compound & method & remark & predicted Tauc bandgap E$_{g}$ [eV] \\
\hline
a-S$_{57}$Si$_{29}$Se$_{14}$ & ML-r2SCAN with HSE06's shift & a learned potential made the glass; this method failed a lab check & 3.0 \\